Rough figures, taken from calculations and perturbed at random

formula & system & theory & remark & CBM-referenced depth of ε(0/-2) [eV] \\
\hline
monoclinic HfO2 & 1NN complex of a single C atom replacing O with a single S atom replacing O & approximate HSE06 & a level of C_O–S_O may be missing & 2.14 \\